{"compound": "CoV8Nb3", "space_group": "P3m1", "method": "ML-r²SCAN", "L* (CIELAB colour)": 83}
{"compound": "Ca4Ni3Sb8", "space_group": "P-4m2", "method": "ML-r2SCAN+rVV10", "L* (CIELAB colour)": 77}
{"compound": "TiNiRh2", "space_group": "P42/mmc", "method": "ML-r²SCAN", "L* (CIELAB colour)": 85}
{"compound": "SnV2Nb", "space_group": "P4/mmm", "method": "ML-r²SCAN", "L* (CIELAB colour)": 79}
{"compound": "In2SnS", "space_group": "I41/a", "method": "ML-r2SCAN+rVV10", "L* (CIELAB colour)": 74}
{"compound": "Pt2Pd4As", "space_group": "C2/m", "method": "ML-r²SCAN", "L* (CIELAB colour)": 83}
{"compound": "Sc4Mg3Bi", "space_group": "Pm-3m", "method": "ML-r²SCAN", "L* (CIELAB colour)": 78}
{"compound": "Ga17Zn5Mn2Ca2", "space_group": "P-62m", "method": "ML-r²SCAN", "L* (CIELAB colour)": 87}
{"compound": "PtScLi", "space_group": "F-43m", "method": "ML-r²SCAN", "L* (CIELAB colour)": 80}
{"compound": "AgSb3S6", "space_group": "P2_1/m", "method": "ML-r²SCAN", "L* (CIELAB colour)": 65}
{"compound": "Rh5Ru2Ag12V5", "space_group": "Immm", "method": "ML-r²SCAN", "L* (CIELAB colour)": 84}
{"compound": "Sn3PtCa2", "space_group": "P6/mmm", "method": "ML-r²SCAN", "L* (CIELAB colour)": 77}
{"compound": "AlAu2Ba3", "space_group": "Cmmm", "method": "ML-r²SCAN", "L* (CIELAB colour)": 74}
{"compound": "Mg4RuInZn2", "space_group": "R-3m", "method": "ML-r²SCAN", "L* (CIELAB colour)": 83}
{"compound": "Bi9Sn9Be2Sr6B2", "space_group": "R-3m", "method": "ML-r²SCAN", "L* (CIELAB colour)": 77}
{"compound": "Al3Hf3C", "space_group": "Fd-3m", "method": "ML-r²SCAN", "L* (CIELAB colour)": 74}